Crystal & Symmetry & Functional & ε$_∞$ \\
\hline
PbMgGeS4 & I-4 & ML-HSE06+D3 & 5.92 \\